A (111) slab of silver indium sulfide (Ag47InS24) [#10] was studied in ML-r²SCAN, where its ionization potential (IP) equals 5.43 eV. Within ML-r²SCAN, the (015) surface of InGeAs [Imm2] is found to have an ionization potential (IP) of 4.84 eV. Within ML-r2SCAN+U, the (03-1) surface of YNb3O6 [P-1] is found to have an ionization potential (IP) of 3.75 eV. The (101) surface of Sr10As2Se7 [Pnnm] was studied in ML-r²SCAN, where its ionization potential (IP) equals 3.22 eV. Within ML-r²SCAN, the GeSiB5 (201) surface [#5] is found to have an ionization potential (IP) of 5.01 eV. Within ML-r2SCAN+rVV10, the ordered CaSe0.875S0.125 (01-12) surface [#146] is found to have an ionization potential (IP) of 5.06 eV. the ferrous orthosilicate (111) surface [#70] was studied in ML-r²SCAN, where its ionization potential (IP) equals 3.74 eV. A (10-11) slab of lanthanum magnesium tin oxide (La2MgSnO6) [#148] was studied in ML-r2SCAN+rVV10, where its ionization potential (IP) equals 4.76 eV. Within ML-r²SCAN, the (110) surface of K2Ga6Sn7Sb4 [F-43m] is found to have an ionization potential (IP) of 4.08 eV. the barium orthosilicate (10-1) surface [#14] was studied in ML-r²SCAN, where its ionization potential (IP) equals 4.75 eV. Within ML-r2SCAN+rVV10, the Bi3NSe6 (10-1) surface [#2] is found to have an ionization potential (IP) of 5.23 eV. Within ML-r²SCAN, a (010) slab of zirconium hafnium tin oxide (ZrHf4Sn3O16) [#72] is found to have an ionization potential (IP) of 7.53 eV. Within ML-r2SCAN+rVV10, a (116) slab of yttrium scandium vanadium oxide (YScV2O8) [#119] is found to have an ionization potential (IP) of 7.55 eV. Within ML-r²SCAN, a (100) slab of beryllium gallium titanium phosphide (BeGa2TiP4) [#82] is found to have an ionization potential (IP) of 5.33 eV. Within ML-r²SCAN, a (10-14) slab of potassium protactinium phosphide (KPaP2) [#166] is found to have an ionization potential (IP) of 4.08 eV. The (011) surface of Rb7Ti8O20 [P21/m] was studied in ML-r2SCAN+rVV10, where its ionization potential (IP) equals 4.29 eV. The (102) surface of Mg2Si3O8 [P21/c] was studied in ML-r²SCAN, where its ionization potential (IP) equals 6.89 eV. the gamma-trilithium phosphate (201) surface was studied in ML-r²SCAN, where its ionization potential (IP) equals 6.04 eV. A (100) slab of calcium vanadium sulfide (CaVS3) [#36] was studied in ML-r²SCAN, where its ionization potential (IP) equals 5.18 eV. A (010) slab of copper magnesium tantalum oxide (Cu3Mg2TaO6) [#12] was studied in ML-r²SCAN, where its ionization potential (IP) equals 4.28 eV. the AlSb3Te6 (101) surface [#11] was studied in ML-r2SCAN+rVV10, where its ionization potential (IP) equals 4.80 eV. Within ML-r2SCAN+rVV10, the (0001) surface of LaPS2 [R-3m] is found to have an ionization potential (IP) of 6.12 eV. The (110) surface of Ca2MnAs2 [Ibam] was studied in ML-r2SCAN+rVV10, where its ionization potential (IP) equals 2.70 eV. the calcium azide (331) surface [#70] was studied in ML-r²SCAN, where its ionization potential (IP) equals 6.33 eV.